Surrogate-model predictions

| Crystal | Case | Method | Remark | +3/+2 transition level relative to the CBM (downward) [eV] |
|---|---|---|---|---|
| monoclinic HfO2 | N on O's site next to interstitial Ni | ML-HSE06 | shallow levels aren't counted | 4.69 |